Machine-learning estimates, not calculations

rutile titanium dioxide in #136, pair made of Mg replacing Ti and C replacing O | estimated HSE06 (remark: shallow levels aren't counted) | (3-/4-) level relative to the valence band maximum 2.86 eV
alpha-aluminum oxide, pair made of Ta replacing Al and F replacing O | estimated HSE06 (remark: shallow levels aren't counted) | (0/1-) level relative to the valence band maximum 6.56 eV
monoclinic hafnia, pair made of a native O interstitial and Lu replacing Hf | ML-estimated HSE06 (remark: shallow levels aren't counted) | (0/1-) level relative to the valence band maximum 1.22 eV
4H-silicon carbide, pair made of Zn replacing Si and Bi replacing Si | surrogate HSE06 (remark: shallow levels aren't counted) | (0/1-) level relative to the valence band maximum 0.64 eV
diamond cubic silicon in #227, pair made of a native Si interstitial and a N substitutional | ML-estimated HSE06 (remark: shallow levels aren't counted) | (1+/1-) level relative to the valence band maximum 0.66 eV
wurtzite AlN in P63mc, P on Al's site next to Te on N's site | surrogate HSE06 (remark: shallow levels aren't counted) | (3+/1+) level relative to the valence band maximum 2.89 eV
monoclinic gallium(III) oxide, pair made of Fe replacing Ga and Fe replacing Ga | ML-HSE06 (remark: shallow levels aren't counted) | (1+/0) level relative to the valence band maximum 0.67 eV
Si2N2O in Cmc21, C on O's site next to Te on N's site | estimated HSE06 (remark: shallow levels aren't counted) | (1+/0) level relative to the valence band maximum 2.41 eV
low quartz (silica), pair made of a native O interstitial and a Cu interstitial | surrogate HSE06 (remark: shallow levels aren't counted) | (2+/1+) level relative to the valence band maximum 0.74 eV
InGaZnO4 (IGZO) in #10, pair made of a native O interstitial and Y replacing In, alloy in an ordered configuration | ML-HSE06 (remark: shallow levels aren't counted) | (0/2-) level relative to the valence band maximum 2.68 eV
wurtzite gallium nitride, pair made of a native N interstitial and As replacing Ga | ML-estimated HSE06 (remark: shallow levels aren't counted) | (1+/0) level relative to the valence band maximum 2.78 eV
m-zirconium dioxide, pair made of a Li interstitial and La replacing Zr | ML-HSE06 (remark: shallow levels aren't counted) | (0/1-) level relative to the valence band maximum 5.19 eV